Task: estimate the ML-DFT-r2SCAN result for NiPtS (No. 129).
Answer: ρλ along the worst axis 28 ×10⁻¹⁶ Ω m²

Task: estimate the ML-DFT-r2SCAN result for Sc<sub>5</sub>SnAg<sub>4</sub> (No. 123).
Answer: ρλ along the worst axis 23 ×10⁻¹⁶ Ω m²